Machine-learning estimates, not calculations

Compound	Method	Remark	Result
antiperovskite K3OI(110) covered by orthorhombic Sc2S3(001)	estimated r2SCAN+rVV10	-	ideal work of separation (W_sep) 1.1 J/m2
hexagonal BeO(10-10) covered by α-BaCu2S2(001)	estimated r2SCAN+rVV10	-	ideal work of separation (W_sep) 0.9 J/m2
perovskite LaLuO3(100) covered by orthorhombic LaScO3(100)	estimated r2SCAN+rVV10	-	ideal work of separation (W_sep) 2.8 J/m2
sillenite Bi12SiO20(110) covered by bcc Ta(110)	estimated r2SCAN+rVV10	this method failed a lab check: work of separation	ideal work of separation (W_sep) 3.7 J/m2
I-43d Y2C3(100) on Pca21 CoAsS(100)	estimated r2SCAN+rVV10	this method failed a lab check: work of separation	ideal work of separation (W_sep) 2.3 J/m2
Li(110) on TiO2-terminated BaTiO3(001)	estimated r2SCAN+rVV10	this method failed a lab check: a work of adhesion's change between two substrates	separation work 2.2 J/m2
zinc-blende AlSb(111)B covered by rhombohedral Sb(01-15)	estimated r2SCAN+rVV10	this method failed a lab check: work of separation	ideal work of separation (W_sep) 0.7 J/m2
Be(0001) on W-terminated WC(0001)	estimated r2SCAN+rVV10	this method has passed no lab check, and failed one on pairs that react	separation work 4.6 J/m2
CsCl-type HoHg(111) covered by hexagonal Pd2Ge(10-10)	estimated r2SCAN+rVV10	-	ideal work of separation (W_sep) 3.1 J/m2
orthorhombic PtGe(011) covered by orthorhombic Ti9Se2(010)	estimated r2SCAN+rVV10	-	ideal work of separation (W_sep) 2.1 J/m2
CuZn(110) on MgTiO3(10−14)	estimated r2SCAN+rVV10	this method failed a lab check: a work of adhesion's change between two substrates	separation work 0.9 J/m2
fcc Th(100) covered by Cu3Au-type PaIr3(110)	estimated r2SCAN+rVV10	-	ideal work of separation (W_sep) 4.9 J/m2
trigonal BaMg2Bi2(10-11) covered by orthorhombic NiSi(011)	estimated r2SCAN+rVV10	this method failed a lab check: work of separation	ideal work of separation (W_sep) 1.1 J/m2
Ru(0001) on Mo-terminated SrMoO3(001)	estimated r2SCAN+rVV10	this method has passed no lab check, and failed one on pairs that react	separation work 3 J/m2
Fd-3m LaNi2(111) on Fd-3m Pd13Te3(111)	estimated r2SCAN+rVV10	-	ideal work of separation (W_sep) 3.4 J/m2
cubic V3Ge(110) covered by tetragonal Zr2Ni(211)	estimated r2SCAN+rVV10	-	ideal work of separation (W_sep) 4.2 J/m2
orthorhombic YF3(010) covered by cubic SrS(100)	estimated r2SCAN+rVV10	-	ideal work of separation (W_sep) 0.5 J/m2
α-SrBr2(100) covered by hexagonal Nb2AlC(0001)	estimated r2SCAN+rVV10	this method failed a lab check: work of separation	ideal work of separation (W_sep) 1 J/m2
cubic YZn(100) covered by orthorhombic SrRuO3(010)	estimated r2SCAN+rVV10	-	ideal work of separation (W_sep) 5.4 J/m2
Pmmn CuTe(001) on R3m Ga3PO7(11-20)	estimated r2SCAN+rVV10	this method failed a lab check: work of separation	ideal work of separation (W_sep) 0.3 J/m2
fcc Rh(110) covered by hexagonal Nb2GaC(0001)	estimated r2SCAN+rVV10	-	ideal work of separation (W_sep) 6 J/m2
W(110) on ScPO4(100)	estimated r2SCAN+rVV10	this method failed a lab check: a work of adhesion's change between two substrates	separation work 1 J/m2
Fm-3m Ir(111) on Amm2 La4O4Se3(110)	estimated r2SCAN+rVV10	this method failed a lab check: work of separation	ideal work of separation (W_sep) 1.8 J/m2
rhombohedral BaSnF6(01-12) covered by cubic Mo3Ga(110)	estimated r2SCAN+rVV10	this method failed a lab check: work of separation	ideal work of separation (W_sep) 2 J/m2
Fm-3m LaN(100) on Fm-3m Na2Te(111)	estimated r2SCAN+rVV10	-	ideal work of separation (W_sep) 0.4 J/m2
Fm-3m LaH2(110) on F-43m GaAs(110)	estimated r2SCAN+rVV10	this method failed a lab check: work of separation	ideal work of separation (W_sep) 1.8 J/m2
hexagonal CdS(0001)B covered by hexagonal WS2(0001)	estimated r2SCAN+rVV10	-	ideal work of separation (W_sep) 0.4 J/m2
P-6m2 MoP(10-11) on Fm-3m Cs2GeF6(111)	estimated r2SCAN+rVV10	this method failed a lab check: work of separation	ideal work of separation (W_sep) 0.4 J/m2
P-62m CaP(10-10) on F-43m AgI(110)	estimated r2SCAN+rVV10	-	ideal work of separation (W_sep) 1.1 J/m2
Sr(001) on rutile-structured SiO2(100)	estimated r2SCAN+rVV10	this method failed a lab check: a work of adhesion's change between two substrates	separation work 0.9 J/m2
Pb(001) on Si-terminated W5Si3(110)	estimated r2SCAN+rVV10	this method has passed no lab check, and failed one on pairs that react	separation work 1.1 J/m2
rock-salt KI(110) covered by cubic BeS(110)	estimated r2SCAN+rVV10	-	ideal work of separation (W_sep) 0.4 J/m2